Machine-learning estimates, not calculations

I41md NbP(101) on I4/mcm RbN3(001)
functional: ML-estimated r²SCAN+rVV10
remark: this method failed a lab check: work of separation
work of separation: 0.7 J m⁻²